Within ML-DFT (r2SCAN), Sc2FeRhS6 (R3) is found to have a band gap pressure coefficient of -7 meV/GPa.
F2InMoO (P4/mmm) was studied in ML-r2SCAN+U, where its band gap pressure coefficient equals -8 meV/GPa.
C20H18F4N2NiO6 (P-1) was studied in ML-r2SCAN+rVV10, where its band gap pressure coefficient equals -77 meV/GPa.
Within ML-DFT (r2SCAN), Gd2La4Mg2O15Sn2 (R3) is found to have a band gap pressure coefficient of 30 meV/GPa.
O8Te3Zr (Ia-3) was studied in ML-DFT (r2SCAN), where its band gap pressure coefficient equals -3 meV/GPa.
LaMoO6Sr2 (C2/m) was studied in ML-r2SCAN+U, where its band gap pressure coefficient equals -9 meV/GPa.
ClH14NO3SSi16 (P1) was studied in ML-r2SCAN+rVV10, where its band gap pressure coefficient equals -95 meV/GPa.
Zr2H6N4NaO4P (C2/c) was studied in ML-r2SCAN+rVV10, where its band gap pressure coefficient equals -22 meV/GPa.
GdN3O9 (P2_1/c) was studied in ML-r2SCAN+rVV10, where its band gap pressure coefficient equals 3 meV/GPa.
CrO3Rb2 (C2/c) was studied in ML-DFT (r2SCAN), where its band gap pressure coefficient equals -4 meV/GPa.
Within ML-r2SCAN+rVV10, BaCuTbSe3 (P21/m) (remark: 4f levels left out) is found to have a band gap pressure coefficient of -28 meV/GPa.
O10P2SrTi2 (Fdd2) was studied in ML-DFT (r2SCAN), where its band gap pressure coefficient equals 9 meV/GPa.
Within ML-DFT (r2SCAN), GdKNaO5Ta (P4/nmm) is found to have a band gap pressure coefficient of 4 meV/GPa.
SrGe(AsO4)2 (C2/c) was studied in ML-DFT (r2SCAN), where its band gap pressure coefficient equals 49 meV/GPa.
Within ML-DFT (r2SCAN), As4Ca3Ga2 (Pnnm) is found to have a band gap pressure coefficient of 1 meV/GPa.
Cs6Fe2O5 (Cm) was studied in ML-r2SCAN+U+rVV10, where its band gap pressure coefficient equals 127 meV/GPa.
Within ML-DFT (r2SCAN), AuBaSSe2Y (Cmcm) is found to have a band gap pressure coefficient of -26 meV/GPa.
Within ML-DFT (r2SCAN), GeMgO6Pt2 (R3) is found to have a band gap pressure coefficient of 16 meV/GPa.
Within ML-r2SCAN+U, CoCuNiAs2S7O2 (P1) is found to have a band gap pressure coefficient of -36 meV/GPa.
Y3Fe7Bi7O22 (P-1) was studied in ML-r2SCAN+U, where its band gap pressure coefficient equals -25 meV/GPa.
CsNaCeF6 (P-31c) was studied in ML-DFT (r2SCAN), where its band gap pressure coefficient equals 13 meV/GPa.
C16H12N2O6Ca (P-1) was studied in ML-r2SCAN+rVV10, where its band gap pressure coefficient equals -57 meV/GPa.
Within ML-r2SCAN+rVV10, AlRbS2 (R-3c) is found to have a band gap pressure coefficient of 117 meV/GPa.
Within ML-r2SCAN+U, CaNiO2 (Cmcm) is found to have a band gap pressure coefficient of -14 meV/GPa.